Sr7LiVRuRh4N5 (P21/m)
functional: ML-r2SCAN meta-GGA
predicted bandgap energy: 0.00 eV

BaTiN2 (P4/nmm)
functional: ML-r2SCAN meta-GGA
remark: without LO-TO splitting
top zone-centre optical mode: 767 cm-1

CsAgThSe3 (Cmcm), (130) slab
functional: an ML model of the study of adsorption in HSE06 (starting from r²SCAN's structures)
E_ads of CO (HSE06): -0.37 eV

amorphous In96Al4 oxide
functional: ML-r²SCAN+rVV10
remark: a learned potential made the glass
mass density ρ_m: 6.78 g cm⁻³

Rb2NpPuTe4 (P2/m)
functional: ML-r²SCAN+rVV10
hole effective mass: 0.82 m0

ordered Cd0.25Zn0.75Se (C2), (10-1) slab
functional: ML-r²SCAN+rVV10
ionisation energy: 5.96 eV

Mn in hcp Co at 650 K
functional: ML-r2SCAN meta-GGA
ΔG_seg (bulk → GB): -0.22 eV

Ti2Nb4Au2CN2 (P-3m1)
functional: ML-r²SCAN+rVV10
predicted bandgap energy: 0.00 eV

glassy (ZnO)0.36(HfO2)0.34(WO3)0.3
functional: ML-r²SCAN+rVV10
remark: a learned potential made the glass
E-modulus: 77 GPa

NaInS2(10-14) covered by c-BN(100)
functional: ML-r²SCAN+rVV10
remark: this method failed a lab check
work of separation: 0.98 J m-2

Ca2GeO4(010)/BiOBr(001) interface
functional: ML-r²SCAN+rVV10 with HSE06 band edges
valence-band edge of Ca2GeO4 above that of BiOBr: 0.93 eV

Bi2Zr4O11 (Immm), (013) slab
functional: ML-r²SCAN+U
ionisation energy: 6.15 eV

Mg3AlGa4Pd4Ru3Rh (F-43m)
functional: ML-r2SCAN meta-GGA
enthalpy of formation: -0.60 eV atom⁻¹

Ca2Ge2BPd11 (Imm2)
functional: ML-r2SCAN meta-GGA
enthalpy of formation: -0.55 eV atom⁻¹

glassy Ge17Si25Se39S19 (at.%)
functional: an ML model of a learned potential
ρ_mass: 3.15 g cm⁻³

LiMn2P5O16 (Pc)
functional: ML-r²SCAN+U
hole effective mass: 7.8 m0